monoclinic Y<sub>2</sub>ScCrS<sub>6</sub> (P2<sub>1</sub>/c), (10-3) face by an ML model of the study of adsorption in HSE06+D4 (starting from r2SCAN+rVV10's structures) → ΔE_O* (HSE06+D4) 0.65 eV
cubic Fe<sub>3</sub>GeH (Pm-3m), (221) face by ML-r²SCAN → workfunction 4.45 eV
ErVO4 (I41/a) by ML-r2SCAN+rVV10 → incompressibility 170 GPa
Al(111) coating on Al-ended 312 MAX-structured Ti<sub>3</sub>AlC<sub>2</sub>(0001) by ML-r2SCAN+rVV10 (remark: this method failed a lab check) → interfacial work of separation 2.16 J/m^2
MnScTiO5 (Pbca) by ML-r2SCAN+U → estimated band gap 1.69 eV
tetragonal PrAlIr<sub>2</sub>Pt<sub>3</sub>Rh<sub>5</sub> (P4/mmm) by ML-r²SCAN → formation enthalpy -0.42 eV atom⁻¹
monoclinic Rb<sub>2</sub>H<sub>6</sub>TeO<sub>6</sub>Cl<sub>2</sub> (P2<sub>1</sub>/c) by ML-r²SCAN → formation enthalpy -1.34 eV atom⁻¹
junction between In<sub>0.1875</sub>Ga<sub>0.8125</sub>As and In<sub>0.8125</sub>Al<sub>0.1875</sub>P (substrate: GaAs(001)) by ML-HSE06+SOC (remark: this method failed a lab check) → VBO (In<sub>0.1875</sub>Ga<sub>0.8125</sub>As relative to In<sub>0.8125</sub>Al<sub>0.1875</sub>P) 0.54 eV
junction between In<sub>0.4375</sub>Al<sub>0.375</sub>Ga<sub>0.1875</sub>As and In<sub>0.3125</sub>Al<sub>0.6875</sub>As (substrate: InP(001)) by ML-HSE06+SOC (remark: this method failed a lab check) → VBO (In<sub>0.4375</sub>Al<sub>0.375</sub>Ga<sub>0.1875</sub>As relative to In<sub>0.3125</sub>Al<sub>0.6875</sub>As) 0.10 eV
triclinic FeSi<sub>4</sub>As<sub>4</sub> (P1), Mg on the As site by ML-r2SCAN with HSE06 band edges (remark: further charges may be stable) → ε(0/−1) − E<sub>v</sub> 0.97 eV
rhombohedral Na<sub>2</sub>Mg<sub>3</sub>Ge<sub>2</sub> (R3m) by ML-r²SCAN → estimated band gap 0.12 eV
Cu alloyed with Tc (T = 800 K) by ML-r²SCAN → grain boundary segregation free energy -0.29 eV
Pb(001) on KCl(110) (rock salt structure) by ML-r2SCAN+rVV10 (remark: this method failed a lab check) → interfacial work of separation 0.22 J/m^2
amorphous Ge<sub>20</sub>Sb<sub>16</sub>S<sub>64</sub> by an ML model of a learned potential → density (d) 3.09 g/cm^3
orthorhombic FeCo<sub>3</sub> (Pmmn), (010) face by ML-r²SCAN → E<sub>ad</sub> of O using r²SCAN -0.57 eV
Al2CN (R-3m), N vacancy by ML-DD-RSH-CAM (remark: further charges may be stable) → ε(+1/0) − E<sub>v</sub> 1.70 eV
(110) tetragonal CoFeTe4 surface (P-421m) by ML-r2SCAN+rVV10 → workfunction 4.91 eV
monoclinic La<sub>3</sub>CoMg (C2/m) by ML-PBEsol → ρ(300 K) 154 μΩ-cm
BeMnAl2O6 (R3) by ML-r2SCAN+U and HSE06 → static dielectric constant 11.9
Mg2BN2F (Pnma), (001) surface, from the bulk band edges by ML-r²SCAN → valence band maximum below the vacuum level 5.55 eV
trigonal V<sub>4</sub>MoPt<sub>2</sub>WO<sub>20</sub> (P3m1) by ML-r2SCAN+rVV10 → formation enthalpy -1.97 eV atom⁻¹
Al<sub>2</sub>O<sub>3</sub> with a Fe<sub>3</sub>Si overlayer, interfacial oxygen 2 nm⁻² by ML-r²SCAN (remark: a learned potential made the glass; this method failed a lab check) → eWF 4.65 eV
orthorhombic Ba<sub>2</sub>CuCoN<sub>2</sub> (Pmmm) by ML-r²SCAN → estimated band gap 0.00 eV
rhombohedral TlSn<sub>2</sub>(PO<sub>4</sub>)<sub>3</sub> (R-3c), (11-20) face, from the bulk band edges by ML-HSE06 → valence band maximum below the vacuum level 9.79 eV
Ti5Si (R32), (02-21) surface by ML-r²SCAN → workfunction 3.71 eV
amorphous Si33S50Nb17 by ML-r2SCAN+rVV10 (remark: a learned potential made the glass) → formation energy relative to the pure elements -0.58 eV atom⁻¹
tetragonal Na<sub>3</sub>VCuP<sub>2</sub>Pd<sub>2</sub>O<sub>12</sub> (I-4c2) by ML-HSE06 → optical dielectric constant 3.42
tetragonal Ta<sub>4</sub>WMn<sub>5</sub> (P4/mmm) by ML-r²SCAN → incompressibility 270 GPa
amorphous Y<sub>75</sub>H<sub>25</sub> (2.242 g/cm3) by ML-r2SCAN+rVV10 (remark: a learned potential made the glass) → formation energy relative to the pure elements -0.20 eV atom⁻¹
monoclinic ScIn<sub>7</sub>O<sub>12</sub> (C2/c) by ML-r²SCAN → estimated band gap 2.04 eV
amorphous Ge<sub>47</sub>As<sub>33</sub>Se<sub>20</sub> by ML-r²SCAN (remark: a learned potential made the glass) → static dielectric constant ε<sub>0</sub> 21.0
a-SiO<sub>2</sub>/(Pm,Pr)O<sub>x</sub>/a-HfO<sub>2</sub> (Pm:Pr = 75:25 in the interlayer) by ML-r²SCAN (remark: a learned potential made the glass; this method failed a lab check; the HfO2 is largely crystalline) → Vth change -0.570 V